compound  symmetry  functional  remark  result
BeCu on 6H-SiC(0001)  -  ML-r²SCAN with HSE06 band edges  this method failed a lab check  electron barrier 1.10 eV
Ag2F6Ni  P42/mnm  ML-r²SCAN  -  bulk modulus 86 GPa